Estimates, from a fitted model

# ML-estimated band gap [electronvolts]; ML-estimated Debye temperature θ_D [K]; ML-estimated heat conductivity [W/(m K)]
GdFe2LaO6 (Pnma), 2.09 470 3.85
CsMn4S, 1.49 230 2.37
BaMg2Sb0.2As1.8 (I4/mmm), 1.42 310 3.78
Gd2HgS4, 2.08 210 1.47
Dy8Mn4Sn5S21, 1.34 260 0.96
TlCd4TeAsSe5, 1.50 160 0.420
Cs2Te8HgGe3, 1.10 130 0.441
GeCr4Se8, 0.73 260 1.93
Ir0.58Rh0.324Cr0.036Se2, 0.54 230 3.13
Cs2MgSiNi2As4, 0.75 200 4.22
C0.25Zr0.75BrN, 2.92 220 3.46
Ag4SeO (P4mm), 0.69 160 0.493
Hg0.95Cd0.05I2, 2.58 93 0.476
BiSCl0.9I0.1, 1.82 160 0.80
NaSc(SeS3)2, 2.01 220 1.27
BaCaAl2Si2N6, 4.40 630 4.77
Cu3Cd2Cr0.3In2.7S8, 1.67 240 2.35
NaCN0.5O0.5, 3.68 330 2.28
AgIn0.97Sn0.03O2 (R-3m), 2.86 290 5.4
CsIn(PbSe3)2, 1.48 140 0.461
Zr2Y2O7, 4.80 580 2.21
Ag2Y2Sb2O9, 2.89 390 2.78
LiScTe2, 1.16 230 1.60
ErFeS3, 0.79 300 1.71
GaPrGe2O7, 4.79 430 2.69
Hg0.75Pd0.25Se, 0.66 150 0.69
Sn0.97Zr0.03O2, 3.92 550 62
K0.271Sr0.998Ce0.001P1.73O4, 5.61 350 1.92
Co3Ta2O8, 2.84 420 2.86
Ge2Ta2O9, 4.49 500 4.79
In2B0.2Ga0.8P3O12, 5.03 450 2.92
Cs2ZnSi3S8, 4.23 220 0.94